Surrogate-model predictions

Q: What does surrogate r²SCAN+rVV10 give for trigonal SnS2 (0001) covered by palmierite-type Sr3V2O8 (0001)?
A: The ideal work of separation is 0.3 J/m².

Q: What does surrogate r²SCAN+rVV10 give for P4/nmm ZrS(001) on Pm-3m SrTl(100)?
A: The ideal work of separation is 0.99 J/m².

Q: What does surrogate r²SCAN+rVV10 give for Cmcm ScGe(010) on R-3c Ni3C(10-14)?
A: The ideal work of separation is 3.63 J/m².

Q: What does surrogate r²SCAN+rVV10 give for tetragonal Ti3Ge (101) covered by hexagonal NiSb (10-10)?
A: The ideal work of separation is 2.64 J/m².